Surrogate-model predictions for possibly hypothetical materials (not calculations):

ML-r2SCAN+rVV10 run on (012) Sc₃RuBr₄ surface in P2₁/m, monoclinic finished: γ_surf = 0.16 J/m^2
ML-DFT (r2SCAN) run on (010) AlCr₇Ge₂B₄ surface in P-1, triclinic finished: γ_surf = 1.84 J/m^2
ML-DFT (r2SCAN) run on (110) Mg₁₂Cd₃GeSe₁₆ surface in I-43m, cubic finished: γ_surf = 0.46 J/m^2
ML-DFT (r2SCAN) run on (100) CsPS₂ surface in P2₁/c, monoclinic finished: γ_surf = 0.13 J/m^2